Q: What does ML-HSE06 give for N_{O} in 1:2 ordered perovskite Ba3MgTa2O9 (remark: further charges may be stable)?
A: The acceptor ionization energy (−1/0) is 1.8 eV.

Task: estimate the ML-HSE06 result for Ho vacancy in HoAlGaBO6 (space group P-1) (remark: further charges may be stable; 4f levels left out).
Answer: acceptor ionization energy (−1/0) 1.4 eV